Estimates for ideal, clean interfaces

- YZn(110) [Pm-3m]/GeO2(01-11) [P3121] junction: estimated r²SCAN+rVV10 (remark: this method failed a lab check: work of separation) work of separation 3.46 J/m²
- Zr2Ni(110) [I4/mcm]/YAg(110) [Pm-3m] junction: estimated r²SCAN+rVV10 work of separation 2.52 J/m²
- Ta2AlC(0001) [P63/mmc]/InSb(110) [F-43m] junction: estimated r²SCAN+rVV10 (remark: this method failed a lab check: work of separation) work of separation 2.45 J/m²
- SiTe2(10-10) [P-3m1]/Pt(100) [Fm-3m] junction: estimated r²SCAN+rVV10 work of separation 2.92 J/m²